Neural-network predictions for known or invented materials.

[ML-r2SCAN+rVV10] Ra8Te4Se3S [Pc, no. 7], at 300 K: isotopically pure lattice thermal conductivity = 1.94 W/(m K)
[ML-r2SCAN+rVV10] K2CeI6 [P21/c, no. 14], at 300 K: isotopically pure lattice thermal conductivity = 0.273 W/(m K)
[ML-r2SCAN+rVV10] ScSe3 [P21212, no. 18], at 300 K: isotopically pure lattice thermal conductivity = 1.61 W/(m K)
[ML-r²SCAN] ordered ZnSe0.75S0.25 [R3m, no. 160]: mean lattice thermal conductivity with one isotope of each element at 300 K by the Boltzmann equation in r2SCAN = 16.3 W/(m K)
[ML-r2SCAN+U] Mg30TiAsO32 [P4/mmm, no. 123], at 300 K: isotopically pure lattice thermal conductivity = 21.5 W/(m K)
[ML-r²SCAN] Cs2AuBi [Cmme, no. 67], at 300 K: isotopically pure lattice thermal conductivity = 0.35 W/(m K)
[ML-r²SCAN] ordered Cd0.5Zn0.5S [Pna21, no. 33], at 300 K: isotopically pure lattice thermal conductivity = 9.3 W/(m K)
[ML-r2SCAN+rVV10] Rb2NaAlP2 [Ibam], at 300 K: isotopically pure lattice thermal conductivity = 2.78 W/(m K)
[ML-r²SCAN] K2Ra2BaO4 [Cm], at 300 K: isotopically pure lattice thermal conductivity = 1.52 W/(m K)
[ML-r²SCAN] Ca2ZrNiTe4 [F-43m]: mean lattice thermal conductivity with one isotope of each element at 300 K by the Boltzmann equation in r2SCAN = 1.41 W/(m K)
[ML-r2SCAN+rVV10] Rb2B2S7 [C2/c, no. 15], at 300 K: isotopically pure lattice thermal conductivity = 1.06 W/(m K)
[ML-r²SCAN] KRbNb2Si6O18 [P-6c2, no. 188], at 300 K: isotopically pure lattice thermal conductivity = 1.77 W/(m K)
[ML-r²SCAN] Rb2C3O3N3H [Cmcm], at 300 K: isotopically pure lattice thermal conductivity = 0.89 W/(m K)
[ML-r²SCAN] Ni3Ta7O20 [C2/m], at 300 K: isotopically pure lattice thermal conductivity = 4.4 W/(m K)
[ML-r2SCAN+rVV10] Ag2CdSiTe4 [I-4, no. 82], at 300 K: isotopically pure lattice thermal conductivity = 0.72 W/(m K)
[ML-r²SCAN] Sr7Mo4O19 [C2/m, no. 12], at 300 K: isotopically pure lattice thermal conductivity = 1.23 W/(m K)
[ML-r²SCAN] K4Ga3TlO8 [Pca21, no. 29], temperature: 300: mean lattice thermal conductivity with one isotope of each element at 300 K by the Boltzmann equation in r2SCAN = 0.92 W/(m K)
[ML-r²SCAN] GdMoO5 [P21/c], at 300 K: isotopically pure lattice thermal conductivity = 1.29 W/(m K)
[ML-r²SCAN] Ba3FeNb2O9 [P-3m1, no. 164], at 300 K: isotopically pure lattice thermal conductivity = 4.3 W/(m K)
[ML-r2SCAN+U] Ti3Si2O10 [I4/m], at 300 K: isotopically pure lattice thermal conductivity = 5.9 W/(m K)
[ML-r²SCAN] CaB12C2 [Imma, no. 74], at 300 K: isotopically pure lattice thermal conductivity = 57 W/(m K)
[ML-r2SCAN+rVV10] LiGaSe2 [P42/m, no. 84], at 300 K: isotopically pure lattice thermal conductivity = 3.9 W/(m K)
[ML-r2SCAN+rVV10] Bi4LiRh4SnIr3Te3Se8 [R3, no. 146], temperature: 300: mean lattice thermal conductivity with one isotope of each element at 300 K by the Boltzmann equation in r2SCAN = 3.03 W/(m K)
[ML-r²SCAN] BaLaO(BO3) [Pnma, no. 62], at 300 K: isotopically pure lattice thermal conductivity = 1.80 W/(m K)